| Compound | Space group | Theory | Result |
|---|---|---|---|
| intermetallic TiRuZnSn | I-4m2, No. 119 | ML-DFT-r2SCAN | logarithmic derivative of the magnetic moment with respect to volume 3.54 |
| calcium iridium fluoride CaIrF6 | P312, No. 149 | ML-DFT-r2SCAN | cohesive energy (E_coh) 4.49 eV/atom |